Estimates, from a fitted model

ML-estimated α_L [10⁻⁶ K⁻¹]
BaGeNd2Se6 13
Cr3CuO10 15
Hg5S4Cl2 27
CoIn2O4 8
TeBr6 (Pnma, no. 62) 38
CaHfF6 -1.5
KGd(WS4)2 16
LiYb2Sn2N 17
Ti6Si2O 10
Mg2ZnN2 12
CeB2 6.3
Zn0.6Ni0.4O 12
SrFe(SiO3)2 10
Fe0.03Cu0.97Cl 12
CuNiO2 10
Mo0.7V0.3 6.3
Ba3Ti2ZrO9 9
LaCr0.9Mg0.1O3 9
S3(PO4)2 23
CaMnZnF8 12
Zn0.73Cu1.27 19
CdBi 16
Al2GeO5 7.3
Fe2Ge 15
Nb2.8Zr0.2Si 7.5
CdNi3C0.7Sn0.3 12
Cu6Ir 13
Fe2N0.658C0.2568Ge0.0052 (P-31m) 18